Surrogate-model predictions

Formula, Functional, Remark, Result
Cmcm FeAl6(001) on P63/mmc Tm(0001), ML-r²SCAN+rVV10, -, separation work 3.12 J/m^2
P63/mmc Ti(0001) on Pnma Ru2Si(010), ML-r²SCAN+rVV10, -, separation work 5.51 J/m^2
film of InOF (011) [Fddd] on SrZrN2 (10-14) [R-3m], ML-r²SCAN+rVV10, -, separation work 1.54 J/m^2
film of Th (111) [Fm-3m] on CrO2 (101) [P42/mnm], ML-r²SCAN+rVV10, -, separation work 4.04 J/m^2
film of Mo (111) [Im-3m] on Sr2NI (10-14) [R-3m], ML-r²SCAN+rVV10, this method failed a lab check: work of separation, separation work 1.65 J/m^2
Pnma ZrPtGe(100) on I4/mcm Zr2Ni(101), ML-r²SCAN+rVV10, -, separation work 3.43 J/m^2
film of Sb2Se3 (100) [Pnma] on InS (010) [Pnnm], ML-r²SCAN+rVV10, -, separation work 0.39 J/m^2
film of Ba3SnO (110) [Pm-3m] on GaSb (110) [F-43m], ML-r²SCAN+rVV10, this method failed a lab check: work of separation, separation work 0.81 J/m^2
I4/mmm In(001) on P-4m2 Ga2AsP(100) [zincblende (110)], ML-r²SCAN+rVV10, this method failed a lab check: work of separation, separation work 1 J/m^2
film of CoAl (110) on NaTaO3 (001) (orthorhombic perovskite structure), ML-r²SCAN+rVV10, this method failed a lab check: a work of adhesion's change between two substrates, ideal work of separation (W_sep) 1.03 J/m^2
I4/m Zr5Te4(110) on Fm-3m GdSb(100), ML-r²SCAN+rVV10, -, separation work 1.14 J/m^2
film of Nb4AlC3 (0001) [P63/mmc] on Co2Al9 (101) [P21/c], ML-r²SCAN+rVV10, -, separation work 4.17 J/m^2